Li2Sc2CO4 (R3, rhombohedral), O-site vacancy (V_O) by ML-DD-RSH-CAM (remark: further charges may be stable) => transition level above valence band (+1/0) 2.76 eV
PtSi3As2 (P1), Te on As's site by ML-HSE06 (remark: further charges may be stable) => transition level above valence band (+1/0) 0.73 eV
ordered W0.5Mo0.5Se2 (Cmm2, orthorhombic), N-for-Se substitution (N_Se) by ML-HSE06 (remark: further charges may be stable) => transition level above valence band (+1/0) 0.03 eV
elemental silicon (Si) (Cmcm, orthorhombic), Sb on a lattice site (Sb_Si) by ML-HSE06 (remark: further charges may be stable) => transition level above valence band (+1/0) 1.01 eV
MgSnO3 (I4/mcm), interstitial O by ML-DD-RSH-CAM (remark: further charges may be stable) => transition level above valence band (+1/0) 1.97 eV
Y2O3 (Ia-3), Fe on Y's site by ML-r2SCAN with HSE06 band edges (remark: further charges may be stable) => transition level above valence band (+1/0) 1.27 eV
KAcS2 (I4_1/amd, tetragonal), Sr-for-K substitution (Sr_K) by ML-r2SCAN+rVV10 with HSE06 band edges (remark: further charges may be stable) => transition level above valence band (+1/0) 3.50 eV
FeSi4As4 (P1, triclinic), N-for-As substitution (N_As) by ML-DD-RSH-CAM (remark: further charges may be stable) => transition level above valence band (+1/0) 0.33 eV
AgHg2BS4 (I-42m, tetragonal), H in an interstitial position (H_i) by ML-r2SCAN with HSE06 band edges (remark: further charges may be stable) => transition level above valence band (+1/0) 1.40 eV
CdZnSe2 (Pmn21), In on Cd's site by ML-r2SCAN+rVV10 with HSE06 band edges (remark: further charges may be stable) => transition level above valence band (+1/0) 1.83 eV
MgTiN2 (R32), Si on N's site by ML-DD-RSH-CAM (remark: further charges may be stable) => transition level above valence band (+1/0) 1.09 eV
ordered Mg0.5Zn0.5S (P-4m2, tetragonal), native S interstitial (S_i) by ML-HSE06 (remark: further charges may be stable) => transition level above valence band (+1/0) 0.46 eV
wurtz-stannite HgCu2SiSe4, Cu-site Ho by ML-r2SCAN with HSE06 band edges (remark: further charges may be stable; 4f levels left out) => transition level above valence band (+1/0) 1.00 eV
Na7NbO6 (R3, rhombohedral), W-for-Nb substitution (W_Nb) by ML-HSE06 (remark: further charges may be stable) => transition level above valence band (+1/0) 3.44 eV
AlGeP (P3m1, trigonal), Al-site vacancy (V_Al) by ML-HSE06 (remark: further charges may be stable) => transition level above valence band (+1/0) 0.44 eV
calcium orthosilicate (Ca2SiO4) (P2_1/c, monoclinic), vanadium-for-Si substitution by ML-HSE06 (remark: further charges may be stable) => transition level above valence band (+1/0) 3.31 eV